# Values estimated by a neural network for known or invented materials (not first-principles results)

According to ML-DFT-r2SCAN, In6Ni14Sn3Rh7 in P3m1 has a bulk modulus K of 175 GPa. According to ML-DFT-r2SCAN, Sc₂GeO in P3₁21, no. 152 has a bulk modulus K of 103 GPa.